Properties predicted by machine learning for known or invented materials (not calculations)

According to ML-r2SCAN and r2SCAN+rVV10, ordered Cl0.5Br0.5O (P2_12_12_1) has a low-frequency dielectric constant of 9.6. According to ML-r2SCAN, Al4O7Sr (Pmn2_1) has a low-frequency dielectric constant of 10.9. According to ML-r2SCAN, Cs4MoO8W (C2/m) has a low-frequency dielectric constant of 7.5. At the ML-r2SCAN+U and HSE06 level, Al2Ni5O8 (C2/m) shows a low-frequency dielectric constant of 9.8. At the ML-r2SCAN level, Ag5AsO4Te (P31m) shows a low-frequency dielectric constant of 12.8. According to ML-HSE06, Hg3Na2O8 (Cmcm) has a low-frequency dielectric constant of 8.4. At the ML-r2SCAN and r2SCAN+rVV10 level, As2Sr2Zn (P2_1) shows a low-frequency dielectric constant of 16.6. At the ML-r2SCAN level, BaIn2Se4 (I-4) shows a low-frequency dielectric constant of 11.5. According to ML-r2SCAN+U and HSE06, Ca2FeO6Ta (Fm-3m) has a low-frequency dielectric constant of 53.9. At the ML-r2SCAN0 level, AuCs3Ge4 (Pmmn) shows a low-frequency dielectric constant of 11.2. According to ML-r2SCANh, CsLuO4 (I4_1/a) has a low-frequency dielectric constant of 8.3. According to ML-r2SCAN+U and HSE06, CrF8K2Mn (P4_2/nmc) has a low-frequency dielectric constant of 6.36. According to ML-r2SCAN, CeO16Zr7 (P1) has a low-frequency dielectric constant of 24.8. At the ML-r2SCAN+U and HSE06 level, AcS2O4 (Pbcm) shows a low-frequency dielectric constant of 9.6. At the ML-HSEsol level, AsRuV (F-43m) shows a low-frequency dielectric constant of 39.1. At the ML-r2SCAN and HSE06 level, CrO3RaS3Se (Cc) shows a low-frequency dielectric constant of 9.4.